Estimated by a model fitted to DFT

ML-estimated r2SCAN+rVV10 predicts that TaB₂ (101̄2) with a NdHg (110) overlayer has a separation work of 3.08 J/m2. ML-estimated r2SCAN+rVV10 gives Nb₃Si (100) with a Ti₃Se₄ (101̄0) overlayer a separation work of 2.36 J/m2.